formula, space group, case, method, remark, result
monolayer GaSe supported on Bi (0001), -, -, ML-r²SCAN+rVV10 with HSE06 band edges, this method failed a lab check, electron injection barrier 0.64 eV
cubic PdSb₃(100) surface, Im3̄, -, an ML model of the study of adsorption in HSE06 (starting from r²SCAN's structures), -, HSE06 adsorption energy of Cl -0.44 eV
"K (110)/GaAs (111)B, fit 2", -, -, ML-r²SCAN+rVV10, this method failed a lab check, work per unit area to separate the interface into two free surfaces 1.13 J/m^2
monoclinic Lu₇BSe₂₀(101̄) surface, Cm, -, ML-r²SCAN+rVV10, -, surface energy σ 0.34 J/m^2
amorphous Mo91Al9 oxynitride with 82% N, -, -, ML-r²SCAN+rVV10, a learned potential made the glass, formation energy relative to the pure elements -0.79 eV/atom
orthorhombic Ti₆HfEu₂Li₆O₂₀, Ama2, -, ML-DFT (r2SCAN), without LO-TO splitting, highest phonon wavenumber at q = 0 (without LO–TO splitting) 837 cm⁻¹
KBa3Hf2NbO10, Amm2, -, ML-DFT (r2SCAN), -, m_h 2.61 mₑ
amorphous La₀.₅₅Si₀.₃₁Mg₀.₁₄O₁.₁₁N₀.₃₁, -, -, ML-DFT (r2SCAN), a learned potential made the glass, dielectric constant κ (static) 19.3
monolayer GaSe supported on W (100), -, -, ML-r²SCAN+rVV10, -, work of separation without relaxation 4.58 J/m^2
"amorphous P₂O₅–B₂O₃–Al₂O₃ (62 mol% P₂O₅, 23 mol% B₂O₃, 15 mol% Al₂O₃)", -, -, ML-r²SCAN+rVV10, a learned potential made the glass, formation energy relative to the pure elements -2.49 eV/atom
amorphous Si₀.₆₂La₀.₃₄Ti₀.₀₄O₁.₅₇N₀.₁₇, -, -, ML-hybrid DFT (HSE06), a learned potential made the glass, estimated band gap (tail states included) 4.48 eV
tetragonal EuCs₂P₄O₁₂, I4̄, interstitial H atom (Hᵢ), ML-DD-RSH-CAM, further charges may be stable, (0/−) level relative to the valence band maximum 4.25 eV
Rh2P on In2AsP(001), -, -, ML-DFT (r2SCAN), -, specific interface energy γ_i 0.90 J/m^2
rhombohedral Sc₂S, R3̄m, -, "ML-r²SCAN, from the Fermi surface", -, directionally averaged Drude plasma energy 2.62 eV
tetragonal W₅Si, P4/nmm, -, ML-DFT (r2SCAN), -, estimated band-gap energy 0.00 eV
SrMnO₃ (110)/ZnTe (100) heterostructure, -, -, ML-r²SCAN+rVV10 with HSE06 band edges, -, hole barrier from SrMnO₃ into ZnTe -1.69 eV
orthorhombic AgCuCa₂P₂H₂O₁₀(100) surface, P2₁2₁2₁, -, ML-DFT (r2SCAN), -, surface energy σ 0.64 J/m^2
monoclinic Ag₂KCs₃Sb₂, Pm, -, ML-r²SCAN+rVV10, -, effective mass of electrons 0.43 mₑ
K(110) on MoO2(100) (tugarinovite structure), -, -, ML-r²SCAN+rVV10, this method failed a lab check, reversible work per unit area to separate the interface into two free surfaces 1.16 J/m^2
ZnCdSe (Zn fraction 0.5625)/In₀.₈₁₂₅Ga₀.₁₈₇₅As₀.₃₇₅P₀.₆₂₅ on a (001) Zn₀.₆₂₅Cd₀.₃₇₅Se substrate, -, -, ML-HSE06 + SOC, this method failed a lab check, hole barrier from Zn₀.₅₆₂₅Cd₀.₄₃₇₅Se into In₀.₈₁₂₅Ga₀.₁₈₇₅As₀.₃₇₅P₀.₆₂₅ -0.60 eV
"BaZrO₃ (110)/ZnSnP₂ (100) heterostructure, fit 2", -, -, ML-r²SCAN+rVV10 with HSE06 band edges, -, hole barrier from BaZrO₃ into ZnSnP₂ -2.83 eV
monolayer GeS supported on Re (0001), -, -, ML-r²SCAN+rVV10, -, work of separation without relaxation 2.74 J/m^2
Ni3Al2Hf3O12, Ia-3d, Ni on Al's site, ML-r²SCAN with HSE06 band edges, further charges may be stable, (0/−) level relative to the valence band maximum 1.62 eV
ReVSi4, Pmma, (001) surface, ML-RPBE, -, DFT (RPBE) adsorption energy for C* 1.83 eV
P-3m1 HfS2(0001) on Cmcm Pd3S(110), -, -, ML-r²SCAN+rVV10, this method failed a lab check, work per unit area to separate the interface into two free surfaces 1.12 J/m^2
InGaAs₂ (112) [zincblende (110)]/BaO (100), -, -, ML-r²SCAN+rVV10, this method failed a lab check, work per unit area to separate the interface into two free surfaces 0.53 J/m^2
Ti4HfN5, I4/m, -, ML-DFT (r2SCAN), -, formation enthalpy -1.92 eV/atom
Fm-3m Ag(110) on R-3m CdCN2(11-20), -, -, ML-r²SCAN+rVV10, this method failed a lab check, work per unit area to separate the interface into two free surfaces 0.96 J/m^2
PbF₂ (111)/InAs (100), -, -, ML-r²SCAN+rVV10, this method failed a lab check, work per unit area to separate the interface into two free surfaces 0.58 J/m^2
amorphous Zr₀.₈₆La₀.₁₄O₁.₆N₀.₂₂, -, -, ML-r²SCAN+rVV10, a learned potential made the glass, elastic modulus 130 GPa
hexagonal Sn₃Tl₂GeO₉, P6₃/m, -, ML-DFT (r2SCAN), -, effective mass of electrons 0.52 mₑ
monoclinic CuMn₅O₆(131) surface, C2/m, from the bulk band edges, ML-DFT (r2SCAN), -, ionisation energy 3.88 eV